Values estimated by a neural network for known or invented materials (not simulated directly).

crystal; symmetry; method; refractive index at a wavelength of 589 nm
AuSnInS3; Cmcm; ML-r2SCAN shifted to the HSE06 gap; 3.82
Hf₂Ti₄Mn₃Pb₃O₁₈; I4̄, no. 82; ML-r2SCAN shifted to the HSE06 gap; 2.40
Ca₂Ge₂O₆(O₂); R3, no. 146; ML-r2SCAN shifted to the HSE06 gap with spin–orbit coupling; 1.75
Fr3NaBe2F8; P-3m1; ML-r2SCAN shifted to the HSE06 gap; 1.50
K6Rb2NaAlTe6; Pna21; ML-r2SCAN+rVV10 shifted to the HSE06 gap; 2.15
Sr₂HSI; C2/m, no. 12; ML-r2SCAN shifted to the HSE06 gap with spin–orbit coupling; 2.05
MnTi₂O₄; Fddd, no. 70; ML-r2SCAN+U shifted to the HSE06 gap; 2.50
FrRb2Au3; P4/mmm; ML-r2SCAN shifted to the HSE06 gap; 3.21
Ca(BF4)F; C2/c; ML-r2SCAN shifted to the HSE06 gap; 1.338
LiCa₂Ge₂Si₅O₁₄(OH); P1̄, no. 2; ML-r2SCAN+U shifted to the HSE06 gap; 1.68
C₃H₅CuIN₃S; P2₁/c, no. 14; ML-r2SCAN+rVV10 shifted to the HSE06 gap; 1.95
NaCaScIrSeCl₇; P1̄, no. 2; ML-r2SCAN+rVV10 shifted to the HSE06 gap; 2.04